Task: estimate the ML-r2SCAN result for ordered MgTe0.25S0.75 [Pm-3m, #221].
Answer: hole mass 0.7 m_0

Task: estimate the ML-r2SCAN+rVV10 result for Sn8H40PdC12S2N6 [P2_1/c, #14].
Answer: hole mass 4 m_0

Q: What does ML-r2SCAN give for Cs2Ag2ZrSe4 [P42/mcm]?
A: The hole mass is 1.0 m_0.

Task: estimate the ML-r2SCAN+U result for PaAs4O12 [P2_1, #4].
Answer: hole mass 14 m_0